These calculated values have been blurred a little, so none is exact

## cubic C in Fd-3m, S(C)–P(C) pair
approximate HSE results
remark: P_C–S_C(+3) may not be converged
transition level above valence band (+3/+2): 1.26 eV

## hafnon (HfO4Si), v(O)–La(Hf) pair
approximate HSE results
binding energy (positive if they attract) (La_Hf(-1) + v_O(+2) → La_Hf–v_O(+1)): 1.24 eV

## 2H-AlN, C(N)–C(N) pair
approximate HSE results
transition level above valence band (+2/0): 1.39 eV

## rock-salt MgO, interstitial vanadium diffusion, q=+3, unpaired electrons: 2
approximate r²SCAN results
remark: In r2SCAN a form with the displaced host atom further from the guest, or the host further rearranged, lies up to 0.7 eV below the lowest compact form
migration barrier (in all three dimensions): 0.58 eV

## monoclinic O2Zr, Ca(Zr)–Ca(Zr) pair
approximate HSE results
remark: the host may rearrange around Ca_Zr–Ca_Zr(0); the host may rearrange around Ca_Zr–Ca_Zr(-1)
transition level above valence band (0/-1): 0.36 eV

## beta-Ga2O3, N(O)–Al(Ga) pair
approximate HSE results
binding energy (positive if they attract) (between neutral defects): 0.09 eV

## Si-I, Si(i)–Ge(Si) pair
approximate HSE results
binding energy (positive if they attract) (Ge_Si(0) + Si_i(0) → Ge_Si–Si_i(0)): 0.37 eV

## monoclinic ordered Hf0.5Zr0.5O2 in Pc, Y(Hf)–C(O) pair, long-range-ordered alloy
approximate HSE results
remark: the host may rearrange around C_O–Y_Hf(+3); the host may rearrange around C_O(+4)
binding energy (positive if they attract) (Fermi level at mid-gap): 1.01 eV

## hexagonal BN, Br(i) diffusion, q=+1
approximate r²SCAN results
migration barrier (within the (0 0 1) plane): 0.78 eV

## 2H-MoS2 in P63/mmc, Se on S's site next to interstitial H
approximate HSE results
transition level above valence band (+1/0): 1.38 eV

## zinc-blende Si0.5Ge0.5, Sn(Ge)–C(Si) pair, long-range-ordered alloy
approximate HSE results
remark: C_Si–Sn_Ge(0) can rearrange into a lower defect; C_Si(0) can rearrange into a lower defect; Sn_Ge(0) can rearrange into a lower defect
binding energy (positive if they attract) (between neutral defects): 0.45 eV

## tetragonal OSn, Cl(i) diffusion, q=+1
approximate r²SCAN results
migration barrier (within the (0 0 1) plane): 0.83 eV

## α-quartz GeO2 in P3121, P(Ge)–Hf(Ge) pair
approximate HSE results
binding energy (positive if they attract) (between neutral defects): 0.78 eV

## Al2O3 in C2/m, Ag migration by the interstitial mechanism, θ-phase, charge +1
approximate r²SCAN results
remark: The lowest form's or the saddle's largest moves, in the smaller cell and then in HSE06, add up to over 0.8 Å, so HSE06's value is less sure
migration barrier (along [0 1 0]): 0.18 eV

## α-quartz O2Si in P3221, K(i)–Sn(Si) pair
approximate HSE results
remark: the host may rearrange around Sn_Si–K_i(0)
binding energy (positive if they attract) (between neutral defects): 2.76 eV

## tetragonal O4SiZr in I41/amd, N(O)–Al(Si) pair
approximate HSE results
remark: Al_Si–N_O(+6) has rearranged away from the named sites; Al_Si–N_O(+6) may not be converged; Al_Si–N_O(+4) has rearranged away from the named sites
transition level above valence band (+6/+4): 1.23 eV